According to ML-r2SCAN+rVV10, Fm-3m CdF2(110) on I-42d CuGaS2(101) (remark: this method failed a lab check) has a work of interfacial separation of 0.85 J/m2.
According to ML-r2SCAN+rVV10, I41/amd YSi2(001) on F-43m AlP(110) (remark: this method failed a lab check) has a work of interfacial separation of 1.07 J/m2.
According to ML-r2SCAN+rVV10, R-3m SrSn2As2(0001)/P4_2/mnm MgF2(101) (remark: this method failed a lab check) has a work of interfacial separation of 0.26 J/m2.
At the ML-r2SCAN+rVV10 level, R-3c Al2O3(0001)/Pnma TiSi(001) (remark: this method failed a lab check) shows a work of interfacial separation of 1.70 J/m2.
At the ML-r2SCAN+rVV10 level, Pnma SrZrO3(001)/P2/c InTaO4(010), fit 2 (remark: this method failed a lab check) shows a work of interfacial separation of 1.77 J/m2.
At the ML-r2SCAN+rVV10 level, Fm-3m TiN(100)/Pnma Cs2S(001) (remark: this method failed a lab check) shows a work of interfacial separation of 0.41 J/m2.
According to ML-r2SCAN+rVV10, Pm-3n Nb3Ge(111)/R-3m RbNdS2(10-14) (remark: this method failed a lab check) has a work of interfacial separation of 1.45 J/m2.
At the ML-r2SCAN+rVV10 level, Fm-3m SrF2(111)/P6_3mc AlN(0001)B, fit 2 (remark: this method failed a lab check) shows a work of interfacial separation of 1.46 J/m2.
At the ML-r2SCAN+rVV10 level, Fm-3m BaF2(110) on Cmcm CsCuO(110) (remark: this method failed a lab check) shows a work of interfacial separation of 0.36 J/m2.
According to ML-r2SCAN+rVV10, Fm-3m NbN(100)/Fm-3m LuN(100) (remark: this method failed a lab check) has a work of interfacial separation of 1.38 J/m2.
According to ML-r2SCAN+rVV10, P6_3/mmc MoSe2(0001)/Pm-3m ScRh3(100) (remark: this method failed a lab check) has a work of interfacial separation of 1.65 J/m2.
According to ML-r2SCAN+rVV10, I-42d AgInTe2(110)/F-43m InP(110) (remark: this method failed a lab check) has a work of interfacial separation of 0.93 J/m2.
At the ML-r2SCAN+rVV10 level, I4/mmm Na4OI2(001)/R-3 NaBiO3(0001) (remark: this method failed a lab check) shows a work of interfacial separation of 0.33 J/m2.
At the ML-r2SCAN+rVV10 level, P63/mmc Re(0001) on P42/mbc SeO2(100) (remark: this method failed a lab check) shows a work of interfacial separation of 2.78 J/m2.
According to ML-r2SCAN+rVV10, P6_3/mmc CuAlO2(10-10)/P6_3/mmc Li3P(10-10) (remark: this method failed a lab check) has a work of interfacial separation of 0.72 J/m2.
At the ML-r2SCAN+rVV10 level, Pm-3m YMg(110) on Pbcm TlF(100) (remark: this method failed a lab check) shows a work of interfacial separation of 0.70 J/m2.
At the ML-r2SCAN+rVV10 level, I4/m Ti5Te4(110)/P3_221 SiO2(10-10) (remark: this method failed a lab check) shows a work of interfacial separation of 1.50 J/m2.
At the ML-r2SCAN+rVV10 level, P2_13 CoSi(110)/Fm-3m TiN(100) (remark: this method failed a lab check) shows a work of interfacial separation of 1.71 J/m2.
At the ML-r2SCAN+rVV10 level, Fd-3m LaNi2(111) on Im-3m W(111), fit 3 (remark: this method failed a lab check) shows a work of interfacial separation of 3.76 J/m2.
At the ML-r2SCAN+rVV10 level, Im-3m Li(100)/F-43m ZnS(100) (remark: this method failed a lab check) shows a work of interfacial separation of 2.04 J/m2.
At the ML-r2SCAN+rVV10 level, Pm-3m NiAl(110) on P63/mmc GaSe(0001) (remark: this method failed a lab check) shows a work of interfacial separation of 0.33 J/m2.
According to ML-r2SCAN+rVV10, Fm-3m PtIn2(111)/F-43m ZnTe(110) (remark: this method failed a lab check) has a work of interfacial separation of 0.66 J/m2.
According to ML-r2SCAN+rVV10, F-43m AlP(110)/Fm-3m SnTe(100) (remark: this method failed a lab check) has a work of interfacial separation of 0.53 J/m2.
At the ML-r2SCAN+rVV10 level, Pnma HfSi(110)/Fm-3m Co2FeSi(110) (remark: this method failed a lab check) shows a work of interfacial separation of 3.46 J/m2.